Surrogate-model predictions

Crystal; Symmetry; System; Theory; Remark; Result
alpha-Al2O3; R-3c; Y on Al's site next to interstitial C; ML-predicted HSE; -; binding energy (positive if they attract) (Y_Al(0) + C_i(+1) → Y_Al–C_i(+1)) 0.35 eV
gallium phosphide; -; defect pair of Fe at the Ga position and Hf at the Ga position; ML-HSE; -; binding energy (positive if they attract) (Fe_Ga(-1) + Hf_Ga(+1) → Fe_Ga–Hf_Ga(0)) 0.48 eV
IGZO; P2/m; defect pair of Ta at the In position and interstitial O, alloy in an ordered configuration; ML-HSE; -; binding energy (positive if they attract) (Fermi level at mid-gap) 0.26 eV
2H-tungsten diselenide; -; defect pair of Ga at the Se position and Na at an interstitial site; estimated HSE; shallow levels aren't counted; transition level above valence band (+1/0) 0.16 eV
monoclinic hafnium oxide; -; defect pair of Sn at the Hf position and Cr at an interstitial site; ML-estimated HSE; -; binding energy (positive if they attract) (Sn_Hf(0) + Cr_i(+3) → Sn_Hf–Cr_i(+3)) 0.22 eV
zinc-blende GaAs; F-43m; Ba on Ga's site next to interstitial Li; ML-predicted HSE; -; binding energy (positive if they attract) (Ba_Ga(-1) + Li_i(+1) → Ba_Ga–Li_i(0)) 0.53 eV
tetragonal SrTiO3; I4/mcm; Sc on Ti's site next to interstitial vanadium (V, which isn't a vacancy); estimated HSE; -; binding energy (positive if they attract) (Sc_Ti(-1) + vanadium_i(+2) → Sc_Ti–vanadium_i(+1)) 0.15 eV
zinc sulfide; F-43m; migration of the Li interstitial, zinc-blende, singly positive; ML-estimated HSE; -; migration barrier 0.59 eV
CaF2; Fm-3m; N on F's site next to interstitial Ca; estimated HSE; -; binding energy (positive if they attract) (between neutral defects) 11.32 eV
HfZrO4; Pc; Y on Hf's site next to Zr on O's site, an ordered alloy; estimated HSE; -; binding energy (positive if they attract) (Y_Hf(-1) + Zr_O(-2) → Y_Hf–Zr_O(-3)) -0.12 eV
gallium nitride; -; defect pair of Cr at an interstitial site and Ni at an interstitial site; estimated HSE; shallow levels aren't counted; transition level above valence band (+3/+2) 0.71 eV
alpha-quartz germanium dioxide; P3121; defect pair of N at the O position and Fe at an interstitial site; ML-predicted HSE; shallow levels aren't counted; transition level above valence band (0/-1) 4.93 eV
zinc selenide; -; V_Zn-mediated Be_Zn diffusion, doubly negative; surrogate HSE; -; migration barrier 1.51 eV
4H-silicon carbide; -; defect pair of Bi at the C position and Mg at the C position; ML-estimated HSE; -; binding energy (positive if they attract) (Bi_C(+1) + Mg_C(+1) → Bi_C–Mg_C(+2)) 0.88 eV
tungstenite (tungsten disulfide); P63/mmc; defect pair of Be at the W position and N at the S position; ML-predicted HSE; shallow levels aren't counted; transition level above valence band (-2/-3) 1.21 eV
wurtzite ZnO; P63mc; Hf on Zn's site next to Hf on Zn's site; ML-HSE; shallow levels aren't counted; transition level above valence band (+4/+3) 2.04 eV
zinc blende Si0.5Ge0.5; -; defect pair of C at the Si position and Co at an interstitial site, alloy in an ordered configuration; ML-estimated HSE; -; binding energy (positive if they attract) (between neutral defects) 0.27 eV
m-zirconia; -; defect pair of Ag at the Zr position and Si at the Zr position; ML-predicted HSE; shallow levels aren't counted; transition level below conduction band (+1/0) 4.64 eV
yttrium oxide; Ia-3; migration of the vanadium interstitial, bixbyite, triply positive; estimated r²SCAN; -; migration barrier 1.96 eV
zirconium silicate; I41/amd; defect pair of Ag at the Si position and Ti at the Zr position; surrogate HSE; -; binding energy (positive if they attract) (between neutral defects) 0.64 eV
c-indium oxide; -; defect pair of C at an interstitial site and Na at an interstitial site; ML-estimated HSE; shallow levels aren't counted; transition level above valence band (+4/+3) 0.97 eV
Si3N4; P63/m; Bi migration by the interstitial mechanism, β-phase, charge +1; surrogate r²SCAN; -; migration barrier 0.18 eV
diamond cubic Si; Fd-3m; Pd on Si's site next to interstitial vanadium (V, which isn't a vacancy); ML-estimated HSE; -; binding energy (positive if they attract) (Pd_Si(0) + vanadium_i(+2) → Pd_Si–vanadium_i(+2)) 0.86 eV
molybdenite (molybdenum disulfide); P63/mmc; defect pair of Sb at the Mo position and Zn at the Mo position; ML-HSE; shallow levels aren't counted; transition level above valence band (0/-1) 0.12 eV
diamond (carbon); -; defect pair of Cr at an interstitial site and H at an interstitial site; estimated HSE; shallow levels aren't counted; transition level above valence band (+1/0) 3.45 eV
h-boron nitride; -; defect pair of Si at the B position and Zr at the B position; surrogate HSE; shallow levels aren't counted; transition level below conduction band (+2/+1) 3.23 eV
magnesium oxide; -; defect pair of F at the O position and N at an interstitial site; ML-HSE; shallow levels aren't counted; transition level below conduction band (+3/+2) 5.91 eV
rhombohedral LaAlO3; R-3c; Zr on La's site next to a vacancy of Al; ML-estimated HSE; -; binding energy (positive if they attract) (between neutral defects) 4.3 eV
anatase (titanium dioxide); -; defect pair of Al at the Ti position and Y at the Ti position; ML-HSE; shallow levels aren't counted; transition level above valence band (0/-2) 1.25 eV
indium phosphide; -; migration of the Sc interstitial, singly positive; ML-r²SCAN; -; migration barrier 1.16 eV
hafnium silicate; I41/amd; migration of the Se interstitial, zircon-type, net charge 0; estimated HSE; -; migration barrier 0.47 eV
aluminum nitride; -; defect pair of Te at the N position and Cr at an interstitial site; estimated HSE; shallow levels aren't counted; transition level above valence band (+4/+3) 0.13 eV